Estimated by a model fitted to DFT

Task: estimate the estimated r²SCAN+rVV10 result for Cmcm yttrium monosilicide (010) on top of P6$_3$/mmc dihafnium sulfide (0001).
Answer: work of separation 2.42 J/m²